Neural-network predictions for materials that may not exist (not simulated directly):

When InMnCuS3 [Cm] is calculated with ML-HSE06, the electronic permittivity is 6.07.
When Cu2LaAgF8 [I422] is calculated with ML-r2SCAN and HSE06, the electronic permittivity is 2.50.